Surrogate-model predictions

| Crystal | Method | Remark | Work of separation [J/m²] |
|---|---|---|---|
| C2/m Pt3Si(110) on Fm-3m PbTe(100) | ML-r²SCAN+rVV10 | this method failed a lab check: work of separation | 1.43 |
| MoN(101̄1)/Mo(110) | ML-r²SCAN+rVV10 | - | 4.97 |